The numbers that follow are not calculations or measurements: all are machine-learned estimates of what the specified method would give. Some random noise has been added.

The association energy (neutral pair from neutral constituents, isolated defects minus complex) for a pair made of interstitial Fe and Mo incorporated on the Ga sublattice in GaAs, according to estimated HSE, is about 1.3 eV.
In the estimated HSE description of the complex formed when a single Hf interstitial joins a complex of one vacancy and four N on adjoining lattice sites in diamond cubic Si (remark: all defects neutral), the binding energy of the added interstitial is about 1.3 eV.
When the Nb_i-Pd_Ge complex in α-Ge is treated with estimated HSE, the binding energy (positive if they attract) (between neutral defects) is 1.89 eV.
Here the segregation energy (minimum dopant energy over interface sites minus its energy within the semiconductor) for interstitial Zn at the interface between CoSi and Ge (111) (remark: an idealized interface) is given by estimated r²SCAN as -1.89 eV.
The estimated r²SCAN number for the relaxed work of adhesion of the Ru (0001)/C54-structured TiSi$_2$ (010) interface with a sheet density of 7.4e14 O atoms per cm² (remark: not checked against measurements) is 1.9 J m⁻².
The estimated r²SCAN result for the dopant segregation energy (positive if the dopant prefers the semiconductor interior to every interface site) of interstitial vanadium where a-Al$_2$O$_3$ meets Si$_3$Ge (001) (remark: an idealized interface; a learned potential made the glass) is -1.32 eV.
Applied to the complex formed when one Na atom in an interstitial position joins a vacancy whose nearest neighbours include four C in diamond cubic Si (Fd-3m), estimated HSE gives the capture energy (drop in energy on adding one neutral interstitial to the neutral cluster) as about 4.43 eV.
The estimated r²SCAN functional places the bulk-to-interface segregation energy for As on the Si sublattice at the ScB$_{12}$/Si (001) interface (remark: an idealized interface) at -1.2 eV.
In this work, the work of separation (relaxed separated slabs minus the joined interface, per unit area, with the impurity on its preferred side) for the Rh (111)/β-gallia-structured Ga$_2$O$_3$ (010) interface with 8.7 atoms of O per square nanometre (remark: this method failed a lab check: a work of adhesion's change between two substrates) at the estimated r2SCAN+rVV10 level is 0.8 J m⁻².
The estimated HSE number for the full dissociation energy (cost of separating the cluster into a vacancy and individual dopants, all neutral) of a single Te2NV defect in Ge (germanium) is 6.8 eV.
Note on a layer of In (101) on a substrate of RuB$_2$ (210) with 6.8 atoms/nm² of S sandwiched between them (remark: this method has passed no lab check, and failed one on pairs that react): relaxed film-substrate work of separation with estimated r2SCAN+rVV10 is 0.7 J m⁻².
Method: estimated HSE; property: total binding energy; structure: a vacancy whose nearest neighbours include two Ga and one Mg in silicon (remark: all defects neutral); value: 5.0 eV.
For a complex of a Ba dopant on a Ge site and a Ba dopant on a Si site (BaGe–BaSi) in zinc-blende SiGe (an ordered alloy), estimated HSE gives the complex binding energy (neutral pair from neutral constituents, positive means attraction) as about 2.1 eV.
With estimated r²SCAN, the impurity-modified work of separation for In (101)/NiSi$_2$ (110) with a sheet density of 4.9e14 O atoms per cm² between film and substrate (remark: not checked against measurements) is about 0.4 J m⁻².
The entry for a substitutional C atom at the plane of contact between a-Hf$_2$La$_2$O$_7$ and Si (001) (remark: an idealized interface; a learned potential made the glass) records the estimated r²SCAN bulk-to-interface transfer energy (dopant energy at the best interface site minus that in the semiconductor) as about -1.02 eV.
Applied to the lithium–manganese complex (Li_i–Mn_i) in cubic CaF2, estimated HSE gives the binding energy Eb (positive means attraction) for neutral defects as about 0.4 eV.
In this work, the relaxed work of separation (cost per unit area of detaching the film, with the impurity on the more favourable face) for Pt (111) on PdCoO$_2$ (01$\bar{1}$2) with an amount of F equivalent to 0.13 ML between them (remark: this method has passed no lab check, and failed one on pairs that react) at the estimated r2SCAN+rVV10 level is 1.51 J m⁻².
The interfacial work of separation that estimated r²SCAN assigns to Pd (001) bonded to Y$_2$SiO$_5$ ($\bar{1}$11) with Mn at 0.44 monolayer coverage in between (remark: not checked against measurements) is 1.23 J m⁻².
